According to ML-r²SCAN, Mg8Au2Ge (#13) has a plasma frequency of 4.65 eV.
According to an ML model of a learned potential, amorphous Mg0.67Si0.28Al0.04Ti0.01O1.31 has a density of 2.82 g/cm³.
According to ML-r²SCAN+rVV10 with HSE06 band edges, Pb(111) on YAlO3(001) (orthorhombic perovskite structure) has an electron barrier of 3.40 eV.
According to ML-r²SCAN, BaSrGeO4 (#19) has a hole mass of 5.5 m_e.
According to ML-r²SCAN+rVV10, KTiO4 (#15) has a hole mass of 6.4 m_e.
At the ML-r²SCAN+rVV10 with HSE06 band edges level, tetragonal PdHg(111)/orthorhombic Bi2Al4O9(010) (remark: this method failed a lab check) shows an electron barrier of 1.24 eV.
According to ML-HSE06, Ce2SnNbN5 (#36) has a predicted band gap of 0.04 eV.
According to ML-r²SCAN+rVV10, amorphous Sn0.45Si0.36Al0.11In0.08O1.905 (remark: a learned potential made the glass) has a density of 4.65 g/cm³.
According to ML-r²SCAN+rVV10, amorphous Sn47Zn20In20Hf13 oxide (remark: a learned potential made the glass) has a Young's modulus of 122 GPa.
At the ML-r²SCAN level, Sc4AsSe2Te (P2/m) shows a plasma frequency of 3.57 eV.
At the ML-r²SCAN+rVV10 level, TiSi2(010) [Fddd] on a rhombohedral CaCN2(01-12) substrate (remark: this method failed a lab check) shows a work of separation of 0.76 J/m².
According to ML-r²SCAN, crystalline WN on amorphous ZrO2 (remark: a learned potential made the glass; this method failed a lab check) has an effective work function of 3.96 eV.